Estimated by a model fitted to DFT

## trigonal Zr5Te6(10-11)/trigonal Ag2F(01-11)
ML-r²SCAN+rVV10 results
ideal work of separation: 1.26 J/m^2

## B2 VTc(111)/trigonal Ge2As2Te5(0001)
ML-r²SCAN+rVV10 results
remark: this method failed a lab check: work of separation
ideal work of separation: 2.53 J/m^2

## hexagonal LaGa2(0001)/cubic PbSe(111)
ML-r²SCAN+rVV10 results
remark: this method failed a lab check: work of separation
ideal work of separation: 1.94 J/m^2

## Pm-3m MgAg(111) on Pm-3m HoHg(111)
ML-r²SCAN+rVV10 results
ideal work of separation: 2.12 J/m^2

## PbF2(111) with a Co(0001) overlayer
ML-r²SCAN+rVV10 results
remark: this method failed a lab check: a work of adhesion's change between two substrates
ideal work of separation: 0.79 J/m^2

## WB(110) with a Fe(110) overlayer
ML-r²SCAN+rVV10 results
remark: this method has passed no lab check, and failed one on pairs that react
ideal work of separation: 4.28 J/m^2

## fluorite-type DyH2(110)/MAX-phase Ti2GaN(0001)
ML-r²SCAN+rVV10 results
ideal work of separation: 2.23 J/m^2

## L12 ThRh3(111)/tetragonal Sn(100)
ML-r²SCAN+rVV10 results
ideal work of separation: 3 J/m^2

## tetragonal TaO2(110)/cubic V3Sb(100)
ML-r²SCAN+rVV10 results
ideal work of separation: 2.51 J/m^2

## cubic Pd3Sn(111)/cubic LuPd(110)
ML-r²SCAN+rVV10 results
ideal work of separation: 3.08 J/m^2

## I-4 ZnIn2Te4(100) on Fm-3m BaS(100)
ML-r²SCAN+rVV10 results
ideal work of separation: 0.34 J/m^2

## kagome CoSn(10-10)/hexagonal Nb5N6(10-10)
ML-r²SCAN+rVV10 results
ideal work of separation: 3.13 J/m^2

## cubic ScN(100)/tetragonal BaTiO3(100)
ML-r²SCAN+rVV10 results
ideal work of separation: 1.41 J/m^2

## body-centered tetragonal In(101)/PbFCl-type LaSF(001)
ML-r²SCAN+rVV10 results
remark: this method failed a lab check: work of separation
ideal work of separation: 0.55 J/m^2

## R-3 SbI3(0001) on Pmn21 AgCu2PS4(010)
ML-r²SCAN+rVV10 results
ideal work of separation: 0.28 J/m^2

## NiGe(210) with a CoAl(110) overlayer
ML-r²SCAN+rVV10 results
remark: this method has passed no lab check, and failed one on pairs that react
ideal work of separation: 2.79 J/m^2